# Neural-network predictions for materials that may not exist (not first-principles results)

[ML-DD-RSH-CAM] La₃GaO₆ (lanthanum gallium oxide) (Cmc2₁), Mg_{Ga} center (remark: further charges may be stable): acceptor ionization energy (0/1−) = 1.9 eV